Surrogate-model predictions

| Compound | Theory | Remark | W<sub>sep</sub> [J/m²] |
|---|---|---|---|
| PtSn<sub>2</sub> (110) [Fm-3m]/KBr (100) [Fm-3m] interface | ML-predicted r2SCAN+rVV10 | this method failed a lab check: work of separation | 0.29 |
| CaTiO<sub>3</sub> (010) [Pnma]/AgAuF<sub>4</sub> (100) [I4/mcm] interface | ML-predicted r2SCAN+rVV10 | - | 1.09 |
| Pm-3n W(110) on P4/nmm LiOH(001) | ML-predicted r2SCAN+rVV10 | this method failed a lab check: work of separation | 0.71 |
| P63/mcm Hf5Ge3(10-10) on R-3m Y2C(0001) | ML-predicted r2SCAN+rVV10 | - | 2.72 |
| ScSb (100) [Fm-3m]/Ag (100) [Fm-3m] interface | ML-predicted r2SCAN+rVV10 | - | 1.65 |
| Ti<sub>8</sub>C<sub>5</sub> (01-15) [R-3m]/SnS (100) [Pnma] interface | ML-predicted r2SCAN+rVV10 | this method failed a lab check: work of separation | 2.03 |
| Fm-3m KF(100) on I4/mmm Pr2O2Te(101) | ML-predicted r2SCAN+rVV10 | - | 0.58 |
| ZnIn<sub>2</sub>Te<sub>4</sub> (100) [I-4]/ZnTe (110) [F-43m] interface | ML-predicted r2SCAN+rVV10 | - | 0.23 |
| P63/mmc AuSn(10-10) on P4/mmm CoPt(001) | ML-predicted r2SCAN+rVV10 | - | 2.73 |
| Fm-3m Ni(110) on P42/mnm MnO2(100) | ML-predicted r2SCAN+rVV10 | this method failed a lab check: work of separation | 1.97 |
| Ni<sub>3</sub>S<sub>2</sub> (21-31) [R32]/MoO<sub>3</sub> (100) [Pnma] interface | ML-predicted r2SCAN+rVV10 | this method failed a lab check: work of separation | 0.25 |
| Fm-3m Ca(110) on Fd-3m TiW(110) [bcc (110)] | ML-predicted r2SCAN+rVV10 | - | 1.87 |
| TiAl<sub>3</sub> (112) [I4/mmm]/NdMg<sub>2</sub> (111) [Fd-3m] interface | ML-predicted r2SCAN+rVV10 | - | 2.21 |
| YZn (110) [Pm-3m]/Cd (0001) [P6<sub>3</sub>/mmc] interface | ML-predicted r2SCAN+rVV10 | - | 1.76 |
| Cr<sub>2</sub>AlC (0001) [P6<sub>3</sub>/mmc]/Ni<sub>3</sub>S<sub>2</sub> (10-11) [R32] interface | ML-predicted r2SCAN+rVV10 | - | 3.37 |
| V<sub>3</sub>B<sub>2</sub> (110) [P4/mbm]/NdMg<sub>2</sub> (111) [Fd-3m] interface | ML-predicted r2SCAN+rVV10 | - | 3.37 |
| Pt (100) [Fm-3m]/ZrO<sub>2</sub> (100) [P4<sub>2</sub>/nmc] interface | ML-predicted r2SCAN+rVV10 | this method failed a lab check: work of separation | 1.51 |
| P6/mmm TiB2(10-11) on P42/mnm MgF2(101) | ML-predicted r2SCAN+rVV10 | this method failed a lab check: work of separation | 0.95 |
| Sr<sub>2</sub>ZnN<sub>2</sub> (001) [I4/mmm]/Rb<sub>2</sub>S (111) [Fm-3m] interface | ML-predicted r2SCAN+rVV10 | - | 0.33 |
| Ca<sub>2</sub>ZnN<sub>2</sub> (001) [I4/mmm]/SrO<sub>2</sub> (001) [I4/mmm] interface | ML-predicted r2SCAN+rVV10 | - | 1.23 |
| Cu (100) [Fm-3m]/ZnSe (111)A [F-43m] interface | ML-predicted r2SCAN+rVV10 | this method failed a lab check: work of separation | 1.19 |
| Pnma Co2Si(001) on P21/c MoO2(100) | ML-predicted r2SCAN+rVV10 | - | 1.95 |
| Pm-3m ZrRh3(100) on Fd-3m YPt2(100) | ML-predicted r2SCAN+rVV10 | - | 3.95 |
| Cu<sub>3</sub>VSe<sub>4</sub> (110) [P-43m]/AlP (100) [F-43m] interface | ML-predicted r2SCAN+rVV10 | - | 0.94 |